Predictions of a model fitted to DFT

Crystal; Functional; Remark; Work of separation [J/m²]
AlGaN2(100) [wurtzite (11-20)] covered by RbDyO2(0001); ML-r²SCAN+rVV10; this method failed a lab check; 0.31
GaAs(110) covered by Ag2SeO4(001); ML-r²SCAN+rVV10; this method failed a lab check; 1.01
Cu3TaS4(110) covered by MnAl(201); ML-r²SCAN+rVV10; this method failed a lab check; 1.46
cubic ZnF2(111) covered by ZrS(001), fit 4; ML-r²SCAN+rVV10; this method failed a lab check; 0.76
Cu2ZnSnSe4(100) covered by PtP2(100); ML-r²SCAN+rVV10; this method failed a lab check; 1.31
Nb2GaC(0001) covered by PtIn2(111), fit 2; ML-r²SCAN+rVV10; this method failed a lab check; 3.05
RbHoSe2(10-14) covered by ZnO(10-10); ML-r²SCAN+rVV10; this method failed a lab check; 1.00
Ta2GaC(0001) covered by VNi3(001); ML-r²SCAN+rVV10; this method failed a lab check; 5.71
CaMoO4(001) covered by Li2Se(110); ML-r²SCAN+rVV10; this method failed a lab check; 0.66
SiO2(001) [I-42d] covered by Ti5Te4(110); ML-r²SCAN+rVV10; this method failed a lab check; 1.28
Mg3NF3(100) covered by Mo2N(001); ML-r²SCAN+rVV10; this method failed a lab check; 2.15
AgScO2(01-12) covered by PbF4(001); ML-r²SCAN+rVV10; this method failed a lab check; 1.09